compound & symmetry & case & theory & VBM depth below vacuum [eV] \\
\hline
(010)-oriented ScNbO$_{4}$ surface & Cmmm, no. 65 & from the bulk band edges & ML-HSE06 & 8.09 \\
(110)-oriented Cu$_{2}$ThO$_{4}$ surface & I4$_{1}$/a, no. 88 & from the bulk band edges & ML-HSE06 & 6.30 \\
LaCuO2 & R-3m & (01-12) surface, from the bulk band edges & ML-HSE06 & 5.19 \\
(001)-oriented CsBa$_{2}$Fe$_{2}$F$_{11}$ surface & I4/mmm, no. 139 & from the bulk band edges & ML-r2SCAN+U & 7.42 \\